Rough figures, taken from calculations and perturbed at random.

Method: approximate HSE; property: metastable charge-state transition level (1+/0) referenced to the VBM; structure: N incorporated on the O sublattice adjacent to Y incorporated on the Zr sublattice (NO–YZr) in monoclinic zirconium(IV) oxide (P21/c); value: 1.88 eV.
If you need the binding energy Eb (neutral pair from neutral constituents, positive means attraction) for F incorporated on the O sublattice adjacent to Zr incorporated on the Al sublattice (FO–ZrAl) in α-aluminum(III) oxide (R-3c), approximate HSE gives 1.90 eV.
Evaluating the binding energy Eb (neutral pair from neutral constituents, positive means attraction) for S incorporated on the P sublattice adjacent to S incorporated on the P sublattice (SP–SP) in indium monophosphide (InP) with approximate HSE gives about -0.37 eV.
Q: What is the approximate r²SCAN grain-boundary segregation free energy ΔG_seg for N solute in Au at 650 K? A: about -0.59 eV.
Note on interstitial H at the In0.5Ga0.5P/GaAs(001) interface (1.56 × 10¹⁴ atoms per square centimeter): shift in band alignment of In0.5Ga0.5P with respect to GaAs with approximate HSE is about 0.06 eV.
If approximate r²SCAN is used for Lu incorporated on the Hf sublattice adjacent to F in an interstitial position (Lu_{Hf}–F_{i}) in monoclinic hafnium(IV) oxide (remark: Lu_Hf–F_i can rearrange into a lower defect; F_i can rearrange into a lower defect), the resulting binding energy Eb (Lu_{Hf} (q = -1) + F_{i} (q = -1) → (Lu_{Hf}–F_{i}) (q = -2), positive means attraction) is about -0.17 eV.
Within the approximate r²SCAN approximation, the binding energy Eb (V_{Zn} (q = -1) + V_{Zn} (q = +1) → (V_{Zn}–V_{Zn}) (q = 0), positive means attraction) for a zinc divacancy (VZn–VZn) in indium gallium zinc oxide (InGaZnO4) (P2/m, ordered alloy structure) (remark: v_Zn–v_Zn(0) can rearrange into a lower defect; v_Zn–v_Zn can rearrange into a lower defect; the host may rearrange around v_Zn(+1); a lower state of v_Zn(+1) may be missing) takes the value about 1.6 eV.
In this work, the impurity-induced band-offset change (Ge minus Si) for substitutional Pb on Ge or Si sites at the Ge/Si(111) interface (1.95 × 10¹⁴ atoms per square centimeter) at the approximate r²SCAN level is 0.0 eV.
For a system consisting of the Ru (11-22) grain boundary with S at interstitial site 1, the approximate LDA (VASP, on a learned potential's structure, mesh ang: 32) segregation energy per point defect is -0.56 eV.
According to approximate r²SCAN, the charge-state transition level (1+/0) referenced to the VBM for As incorporated on the N sublattice adjacent to In incorporated on the Ga sublattice (AsN–InGa) in gallium mononitride (GaN) equals about -0.3 eV.
